Predictions of a model fitted to DFT for real and hypothetical materials (not calculations):

Ti5Ge (No. 65) was studied in ML-r2SCAN meta-GGA, where its second-order elastic constant C66 equals 70 GPa.

Within ML-r2SCAN meta-GGA, SrYLiSe2S (Cmcm) is found to have a second-order elastic constant C66 of 36 GPa.